## monoclinic Ba2InTaS6 (P2_1, #4), point defect Li_{Ta}
ML-HSE06 results
remark: further charges may be stable
trap level Et − Ev (0/-): 0.71 eV

## BeSe (F-43m), N on Se's site
ML-HSE06 results
remark: further charges may be stable
trap level Et − Ev (0/-): 0.16 eV

## trigonal ScSiTe3 (P-31m, #162), point defect N_{Te}
ML-HSE06 results
remark: further charges may be stable
trap level Et − Ev (0/-): 0.04 eV

## tetragonal SnSb4O12 (I4/mmm, #139), point defect V_{O}
ML-r²SCAN with HSE06 band edges results
remark: further charges may be stable
trap level Et − Ev (0/-): 2.75 eV